Surrogate-model predictions

formula; functional; remark; work of separation W_sep [J m⁻²]
Hf3Ge2(111) (P4/mbm) grown on BaAgSb(10-12) (P6_3/mmc); estimated r²SCAN+rVV10; this method failed a lab check: work of separation; 1.86
MgSb2O6(001) (P4_2/mnm) grown on InI(010) (Cmcm); estimated r²SCAN+rVV10; -; 1.56
Li3P(10-10) (P6_3/mmc) grown on BaF2(111) (Fm-3m); estimated r²SCAN+rVV10; -; 0.77
Sb(0001) (R-3m) grown on LiCl(100) (Fm-3m); estimated r²SCAN+rVV10; this method failed a lab check: work of separation; 0.26
W2C(010) (Pbcn) grown on KO(111) (Cmce); estimated r²SCAN+rVV10; this method failed a lab check: work of separation; 0.65
Fm-3m ThN(100) on Pm-3m ScF3(100); estimated r²SCAN+rVV10; this method failed a lab check: work of separation; 0.95
MgB2(10-10) (P6/mmm) grown on Ta2O5(100) (C2/c); estimated r²SCAN+rVV10; this method failed a lab check: work of separation; 1.74
LuPd(100) (Pm-3m) grown on Ca(111) (Fm-3m); estimated r²SCAN+rVV10; -; 2.44
PtSb(10-10) (P6_3/mmc) grown on Al(110) (Fm-3m); estimated r²SCAN+rVV10; -; 1.86
Im-3m Na(110) on P6/mmm MgB2(0001); estimated r²SCAN+rVV10; -; 1.96
NbAu2(11-20) (P6/mmm) grown on ZrMo2O8(001) (C2/c); estimated r²SCAN+rVV10; this method failed a lab check: work of separation; 1.56
Ni(001) on IrO2(101) (rutile structure); estimated r²SCAN+rVV10; this method has passed no lab check, and failed one on pairs that react; 3.47
Mg(0001) on Y-ended YB2(0001) (aluminium diboride structure); estimated r²SCAN+rVV10; this method has passed no lab check, and failed one on pairs that react; 1.63
MoB2(10-11) (R-3m) grown on Ru2B3(10-12) (P6_3/mmc); estimated r²SCAN+rVV10; -; 5.46
Ir2P(111) (Fm-3m) grown on LaYO3(110) (Pnma); estimated r²SCAN+rVV10; this method failed a lab check: work of separation; 1.27
MgV2O6(001) (C2/m) grown on CaSnO3(0001) (R-3); estimated r²SCAN+rVV10; -; 0.5
P63/mmc Be(10-11) on Immm V3B4(001); estimated r²SCAN+rVV10; -; 4.12
P-6m2 MoP(10-11) on Fm-3m Th(110); estimated r²SCAN+rVV10; -; 3.14
TiSi2(010) (Fddd) grown on CaSnO3(01-12) (R-3); estimated r²SCAN+rVV10; this method failed a lab check: work of separation; 1.81
Ta2Si(211) (I4/mcm) grown on CuTe(001) (Pmmn); estimated r²SCAN+rVV10; -; 1.52
Ti3O(0001) (P-31c) grown on KF(100) (Fm-3m); estimated r²SCAN+rVV10; this method failed a lab check: work of separation; 0.69
Ir(111) (Fm-3m) grown on GaF3(0001) (R-3c); estimated r²SCAN+rVV10; this method failed a lab check: work of separation; 1.53
Ag(100) (Fm-3m) grown on ThRh3(111) (Pm-3m); estimated r²SCAN+rVV10; -; 2.56
Ti2C(100) (Fd-3m) grown on ThRh3(100) (Pm-3m); estimated r²SCAN+rVV10; -; 5.77
Fm-3m Co2MnGa(110) on F-43m TiNiSn(110); estimated r²SCAN+rVV10; this method failed a lab check: work of separation; 4.29
SrTiO3(110) (Pm-3m) grown on AlGaAs2(001) (P-4m2) [zincblende (100)]; estimated r²SCAN+rVV10; -; 0.75
Ir(111) (Fm-3m) grown on Rb2O(100) (Fm-3m); estimated r²SCAN+rVV10; this method failed a lab check: work of separation; 0.79
Fe(110) bonded to Y2O3(110); estimated r²SCAN+rVV10; this method failed a lab check: a work of adhesion's change between two substrates; 1.23
LaS(100) (Fm-3m) grown on RuSb2(010) (Pnnm); estimated r²SCAN+rVV10; this method failed a lab check: work of separation; 1.47
RuO2(100) (P4_2/mnm) grown on K2SO4(001) (Pnma); estimated r²SCAN+rVV10; this method failed a lab check: work of separation; 0.38
Fm-3m Co(100) on P-43m Cu3VSe4(100); estimated r²SCAN+rVV10; this method failed a lab check: work of separation; 1.44
NbIr(101) (P4/mmm) grown on NbP(101) (I4_1md); estimated r²SCAN+rVV10; -; 4.16